Approximate values from a learned model for materials that may not exist (not first-principles results).

Compound & Functional & Remark & Result \\
\hline
film of Nb(110) [Im$\bar{3}$m] on FeB(001) [Pnma] & ML-r²SCAN+rVV10 & this method failed a lab check & ideal work of separation 4.88 J m-2 \\
amorphous Y$_{0.44}$Si$_{0.36}$Al$_{0.14}$Ti$_{0.06}$O$_x$N$_y$ (N/(N+O) = 0.12) & an ML model of a learned potential & - & mass per unit volume 3.92 g/cm³ \\